Surrogate-model predictions

compound	system	method	result
β-Ga2O3	Fe replacing a Ga atom paired with Te replacing an O atom	ML-predicted HSE06	energy lowering upon pairing, Fe_Ga(0) + Te_O(+2) → Fe_Ga–Te_O(+2) 0.38 eV
wurtzite ZnO	Hf on Zn's site next to In on Zn's site	ML-estimated HSE06	binding energy (positive if they attract) (Hf_Zn(+2) + In_Zn(+1) → Hf_Zn–In_Zn(+3)) -0.87 eV